All results below come from a machine-learned surrogate that estimates what the named method would give; none is a calculation or measurement. Some random noise has been added.

In the surrogate r2SCAN description of the Sc_i defect at an interface site in the TiPdGe (relaxed from COD 8102974)/Si(100) stack (remark: an idealized interface), the bulk-to-interface transfer energy (dopant energy at the best interface site minus that in the semiconductor) is about -2.3 eV.
Entry for the Si3V cluster in diamond-cubic germanium (Fd-3m, #227) after capturing a single nickel interstitial (remark: all defects neutral): surrogate HSE06 binding energy of the added interstitial = 3.4 eV.
Checked the surrogate HSE06 trapping energy (energy released when the neutral cluster binds one more neutral interstitial) for the palladium interstitial attached to a dopant-vacancy complex of composition Te2V in silicon-I and got 2.5 eV.
In the case of a monovacancy with four Si substituted in its first shell in diamond-cubic Ge (Fd-3m), the total association energy (energy released when the vacancy and all dopants come together, all species neutral) from surrogate HSE06 is about 0.0 eV.
For a vacancy on the Mo sublattice in the first coordination shell of substitutional copper on the Te site in 1L MoTe2, the neutral binding energy (referenced to the two isolated neutral defects, positive if pairing is favoured) at the surrogate HSE06 level of theory is about 1.6 eV.
According to surrogate HSE06, the pair binding energy for neutral pair from neutral constituents (positive means attraction) for an aluminum interstitial complexed with a sulfur dopant on an oxygen site (Al_{i}–S_{O}) in cubic scandia equals 0.2 eV.
For the work of separation of a film of Pt(111) on α-cristobalite-type SiO2(101) with 4.9e14 atoms/cm² of sulfur at the interface (remark: this method failed a lab check: a work of adhesion's change between two substrates), surrogate r2SCAN+rVV10 yields 0.5 J/m^2.
In the case of the Bi–O complex (Bi(O)–O(i)) in beta-gallium oxide (No. 12), the binding energy Eb for neutral pair from neutral constituents (energy cost of separating the pair) from surrogate HSE06 is about 2.7 eV.
The binding energy (positive if they attract) (between neutral defects) that surrogate HSE06 assigns to a C$_\text{O}$-Sn$_\text{Al}$ pair in θ-Al$_2$O$_3$ (C2/m, monoclinic) is 3.4 eV.
The surrogate r2SCAN+rVV10 result for the impurity-modified work of separation of an interface holding aluminum at 3/4 monolayer coverage between Cu3Au(111) and Co-terminated CoSi(111) (remark: this method has passed no lab check, and failed one on pairs that react) is about 2.99 J/m^2.
Estimated E_bind (positive means attraction) for neutral pair from neutral constituents for the (Nb_Ge–N_Si) defect complex in zincblende Si0.5Ge0.5 (#216, modeled as an ordered alloy) (surrogate HSE06): 2.2 eV.
At the surrogate r2SCAN level, the interface segregation energy for a single ruthenium interstitial at the Ru/Ge(100) interface (remark: an idealized interface) is about -2.54 eV.
Entry for a vacancy of Ga next to interstitial Cu in β-Ga2O3 (C2/m): surrogate HSE06 binding energy (positive if they attract) (between neutral defects) = 6.98 eV.
Within surrogate HSE06, the E_bind (neutral pair from neutral constituents, > 0 is attractive) for the Sn–Cr complex (Sn_Al–Cr_i) in wurtzite AlN (P6_3mc) comes to about 0.6 eV.
At the surrogate r2SCAN level, the dopant segregation energy (best interface site relative to the semiconductor interior, negative if the interface is preferred) for the nitrogen interstitial at the boundary between Si(110) and a film of AuZn (relaxed from COD 1510322) (remark: an idealized interface) is -1.60 eV.
In surrogate HSE06, the binding energy (positive if they attract) (between neutral defects) associated with Hf on Si's site next to Li on Ge's site in zinc-blende SiGe (F-43m, an ordered alloy) is about 2.5 eV.
The entry for an interstitial titanium atom at the interface of VRh3 on Si(111) (remark: an idealized interface) records the surrogate r2SCAN best-site segregation energy as about -2.12 eV.
